Surrogate-model predictions

Within surrogate r2SCAN+rVV10, cubic Ni (111)/hexagonal Ti2AlC (0001) is found to have a work of separation of 5.33 J/m². Fd-3m Bi2Ru2O7(111) on R-3m RbHoS2(0001) was studied in surrogate r2SCAN+rVV10 (remark: this method failed a lab check: work of separation), where its work of separation equals 0.41 J/m².